Within ML-r²SCAN+rVV10, Ag36Rb7Te22 (Fm-3m, No. 225) is found to have an atomic volume of 26 Å³ per atom.

C12H12ClZnTi4O4S4 (P-1) was studied in ML-r²SCAN+rVV10, where its atomic volume equals 13 Å³ per atom.

Ni2AgAu (P4/mmm) was studied in ML-r2SCAN meta-GGA, where its atomic volume equals 14 Å³ per atom.

BCo16Ga15 (Cmmm, No. 65) was studied in ML-r2SCAN meta-GGA, where its atomic volume equals 12 Å³ per atom.

AsBi2Rh8 (C2/m, No. 12) was studied in ML-r2SCAN meta-GGA, where its atomic volume equals 16 Å³ per atom.

ClGaGd (P-3m1, No. 164) was studied in ML-r²SCAN+U+rVV10, where its atomic volume equals 24 Å³ per atom.

Bi6MnSe10 (R-3m) was studied in ML-r²SCAN+rVV10, where its atomic volume equals 28 Å³ per atom.

B3Fe2O12Sc3 (Ia-3d, No. 230) was studied in ML-r2SCAN meta-GGA, where its atomic volume equals 9.3 Å³ per atom.

Within ML-r2SCAN meta-GGA, Ba5ClIr3O15 (P63cm, No. 185) is found to have an atomic volume of 16 Å³ per atom.

Within ML-r2SCAN meta-GGA, GeSc2Si2 (C2/m, No. 12) is found to have an atomic volume of 18 Å³ per atom.

NaCa3Ni2Co2N4 (Cmm2) was studied in ML-r2SCAN meta-GGA, where its atomic volume equals 14 Å³ per atom.

Bi4La2O8S (P4/mmm, No. 123) was studied in ML-r²SCAN+rVV10, where its atomic volume equals 17 Å³ per atom.

Co4O (P-421c, No. 114) was studied in ML-HSE06 hybrid DFT, where its atomic volume equals 10 Å³ per atom.

Zr3Ge3AsN7 (P-1) was studied in ML-r2SCAN meta-GGA, where its atomic volume equals 14 Å³ per atom.

AgSeSr2 (Pmc21, No. 26) was studied in ML-r2SCAN meta-GGA, where its atomic volume equals 31 Å³ per atom.

Within ML-r²SCAN+U, CrO2Sn (R-3m, No. 166) is found to have an atomic volume of 13 Å³ per atom.